Surrogate-model predictions

| Formula | Theory | Remark | Interface separation energy [J m-2] |
|---|---|---|---|
| Li(110)/SiO₂(101) [I-42d] junction | ML-estimated r2SCAN+rVV10 | this method failed a lab check: work of separation | 2.79 |
| Ti₃AlC(100)/LaCu₂(10-11) junction | ML-estimated r2SCAN+rVV10 | - | 2.38 |
| SrHg(111)/Pd₃Sn(111) junction | ML-estimated r2SCAN+rVV10 | - | 2.11 |
| Ti₄O₅(001)/TlBr(110) junction | ML-estimated r2SCAN+rVV10 | this method failed a lab check: work of separation | 0.8 |
| PtIn₂(111)/ScRh₃(110) junction | ML-estimated r2SCAN+rVV10 | - | 3.17 |
| Pt(100)/Ni₃C(11-23) junction | ML-estimated r2SCAN+rVV10 | - | 4.34 |
| Sn(100)/CaSe(100) junction | ML-estimated r2SCAN+rVV10 | this method failed a lab check: work of separation | 0.45 |
| ScSb(100)/SnSe(100) [Pnma] junction | ML-estimated r2SCAN+rVV10 | this method failed a lab check: work of separation | 0.43 |
| Sb₂Te(0001)/cubic ZnS(110) junction | ML-estimated r2SCAN+rVV10 | this method failed a lab check: work of separation | 0.31 |
| GdScO₃(110)/LaGaO₃(110) junction | ML-estimated r2SCAN+rVV10 | - | 3.19 |
| CuAl₂(110)/Ni₃Se₂(10-11) junction | ML-estimated r2SCAN+rVV10 | - | 1.77 |
| Ni₃Si(100)/RuSi(100) junction | ML-estimated r2SCAN+rVV10 | this method failed a lab check: work of separation | 4.61 |